Approximate values from a learned model (not calculations):

ML-r2SCAN and r2SCAN+rVV10 run on monoclinic HgNaKSe2 (P2/c, no. 13) finished: high-frequency dielectric constant = 4.34
ML-DFT (r2SCAN) run on orthorhombic GaBi3O6 (Cmc2_1, no. 36) finished: high-frequency dielectric constant = 5.62
ML-r2SCANh run on monoclinic Mg4SiN4 (P2_1/m, no. 11) finished: high-frequency dielectric constant = 4.40
ML-DFT (r2SCAN) run on cubic Mg3SbP (Pm-3m, no. 221) finished: ε∞ (r2SCAN) = 11.0
ML-DFT (r2SCAN) run on orthorhombic Bi2Ba2O7 (Imma, no. 74) finished: high-frequency dielectric constant = 5.30
ML-hybrid DFT (HSE06) run on Si2GeS2 (I4/mmm) finished: high-frequency dielectric constant = 8.7
ML-DFT (r2SCAN) run on AlVO4 (P2/c) finished: high-frequency dielectric constant = 6.21
ML-hybrid DFT (HSE06) run on orthorhombic Li3Na3As2 (Cmce, no. 64) finished: high-frequency dielectric constant = 6.44
ML-HSE06, on the structure from r2SCAN+U run on monoclinic FeRbF4 (P2_1/m, no. 11) finished: high-frequency dielectric constant = 2.22
ML-r2SCAN and HSE06 run on FeH2 (Pnma) finished: high-frequency dielectric constant = 8.8
ML-DFT (r2SCAN) run on CsK6RbNb8O24 (P21/c) finished: ε∞ (r2SCAN) = 3.89
ML-r2SCAN and r2SCAN+rVV10 run on tetragonal SnBeMgGeSb4 (I-4, no. 82) finished: high-frequency dielectric constant = 13.9